CuHgGaSe3 [Cm]
functional: ML-r²SCAN
zero-point vibrational energy (ZPVE): 25 meV/atom

barium gold iridium germanide (Ba2Au3IrGe4) [P-4m2, no. 115]
functional: ML-r²SCAN
C33: 112 GPa

Sr6Al6NiSb4Rh [P-62m, no. 189]
functional: ML-r2SCAN+rVV10
fractional change in magnetic moment per fractional change in volume: 2.8

AgInGe2O6 [C2/c, no. 15]
functional: ML-r²SCAN
Young's modulus: 103 GPa

strontium lanthanum magnesium nitride (Sr10La5Mg11N4) [I-4m2, no. 119]
functional: ML-r²SCAN
interband part of Im ε(ω) at a photon energy of 0.5 eV: 67

LaCuOSe [P4/nmm, no. 129]
functional: ML-HSE06
estimated minimum direct band gap: 2.7 eV

calcium gallium nickel oxide (CaGaNiO5) [P21/c, no. 14]
functional: ML-r2SCAN+U shifted to the HSE06 gap
energy at which direct absorption first reaches 10 per micrometre: 2.8 eV

AsSe2 [P-3m1, no. 164]
functional: ML-r2SCAN+rVV10
reflectivity at the dip: 33 %

SiAg4Sn3Ge4P12 [Cm, no. 8]
functional: ML-HSE06
estimated minimum direct band gap with spin-orbit coupling: 0.7 eV

strontium thulium oxide (Sr3Tm4O9) [R3, no. 146]
functional: ML-r²SCAN
maximum longitudinal piezoelectric voltage coefficient g33*: 22 mV m/N

Mn2S3O10 [Pm, no. 6]
functional: ML-r2SCAN+U
valence-band separation Ev1 − Ev2 within the VBM spin channel: 0.02 eV

Ba2BN2Cl [R-3m], at 300 K
functional: ML-r²SCAN
median phonon MFP for thermal transport: 15 nm